{"compound": "intermetallic Au7Ga", "space_group": "C2/m, no. 12", "method": "ML-DFT-r2SCAN", "ħω_p [eV]": 6.9}
{"compound": "strontium scandium arsenide SrScAs", "space_group": "I4/mmm, no. 139", "method": "ML-r²SCAN+rVV10", "ħω_p [eV]": 2.2}
{"compound": "Ru3Ga4Hf2Sm4La", "space_group": "Amm2, no. 38", "method": "ML-DFT-r2SCAN", "ħω_p [eV]": 2.4}
{"compound": "Ba3Y3Al2In3Fe2", "space_group": "P-62m", "method": "ML-DFT-r2SCAN", "ħω_p [eV]": 1.8}
{"compound": "intermetallic CaMg2Pd2Ga2", "space_group": "R-3m, no. 166", "method": "ML-DFT-r2SCAN", "ħω_p [eV]": 5.8}
{"compound": "Ca3Al2Cu3Si4Au3", "space_group": "P4/nmm, no. 129", "method": "ML-DFT-r2SCAN", "ħω_p [eV]": 5.1}
{"compound": "Hf12In12Cu3NiAu8", "space_group": "Amm2", "method": "ML-DFT-r2SCAN", "ħω_p [eV]": 2.4}
{"compound": "magnesium cobalt copper silicide MgCoCuSi2", "space_group": "I-4m2, no. 119", "method": "ML-DFT-r2SCAN", "ħω_p [eV]": 4.7}
{"compound": "intermetallic BaZn2TiSn", "space_group": "I-4m2, no. 119", "method": "ML-DFT-r2SCAN", "ħω_p [eV]": 1.9}
{"compound": "intermetallic Ti2WPd", "space_group": "P4/mmm, no. 123", "method": "ML-DFT-r2SCAN", "ħω_p [eV]": 4.5}
{"compound": "magnesium copper boride MgCuB2", "space_group": "Fmmm, no. 69", "method": "ML-DFT-r2SCAN", "ħω_p [eV]": 5.7}
{"compound": "intermetallic Ni2Cu8Zn", "space_group": "C2/m, no. 12", "method": "ML-DFT-r2SCAN", "ħω_p [eV]": 6.2}